Estimated by a model fitted to DFT

Formula & Theory & Remark & Interfacial work of separation [J m⁻²] \\
\hline
P63/mmc Tl(10-10) on Pmc21 InGaN2(010) [wurtzite (10-10)] & estimated r2SCAN+rVV10 & this method failed a lab check: work of separation & 1.38 \\
tetragonal TaO$_2$(100)/cubic TiW(110) [bcc (110)] interface & estimated r2SCAN+rVV10 & - & 2.81 \\
rhombohedral KPrS$_2$(0001)/tetragonal CdAs$_2$(100) interface & estimated r2SCAN+rVV10 & - & 0.64 \\
P42/mnm TaO2(110) on P-6m2 WC(10-10) & estimated r2SCAN+rVV10 & - & 2.86 \\
hexagonal Mo$_2$GaC(10$\bar{1}$0)/orthorhombic InS(010) interface & estimated r2SCAN+rVV10 & this method failed a lab check: work of separation & 1.15 \\
hexagonal Mg(0001)/cubic CeO$_2$(111) interface & estimated r2SCAN+rVV10 & this method failed a lab check: work of separation & 1.6 \\
hexagonal AuSn(0001)/hexagonal Mg(0001) interface & estimated r2SCAN+rVV10 & - & 2.2 \\
cubic MgAl$_2$O$_4$(100)/half-Heusler LiAlSi(100) interface & estimated r2SCAN+rVV10 & - & 2.65 \\
P63mc InN(11-20) on Fm-3m HgF2(110) & estimated r2SCAN+rVV10 & - & 1.88 \\
hexagonal Hf$_3$Al$_3$C$_5$(0001)/trigonal Ti$_6$O(0001) interface & estimated r2SCAN+rVV10 & - & 3.31 \\
Ibam Ba2ZnAs2(010) on I-42d AgGaTe2(101) & estimated r2SCAN+rVV10 & - & 0.74 \\
V(110) deposited on fluorite-structured BaF$_2$(110) & estimated r2SCAN+rVV10 & this method failed a lab check: a work of adhesion's change between two substrates & 0.69 \\
trigonal Co$_2$AlSi$_2$(0001)/rhombohedral SrZrN$_2$(10$\bar{1}$4) interface & estimated r2SCAN+rVV10 & this method failed a lab check: work of separation & 1.63 \\
tetragonal Nb$_3$Si(110)/β-Ta$_2$N(10$\bar{1}$0) interface & estimated r2SCAN+rVV10 & - & 4.75 \\
P63/mmc C(0001) on I4/mmm WSi2(001) & estimated r2SCAN+rVV10 & - & 0.47 \\
α-Ga(111)/orthorhombic CrB(010) interface & estimated r2SCAN+rVV10 & - & 3.99 \\